Predictions of a model fitted to DFT for materials that may not exist

Crystal; Theory; Remark; Hole barrier from the first layer into the second [eV]
ZnCdSe (Zn content 37.5%)/InGaAs (In content 75%) heterostructure, coherently strained to (001)-oriented InP; ML-HSE06 with spin–orbit coupling; this method failed a lab check; -0.85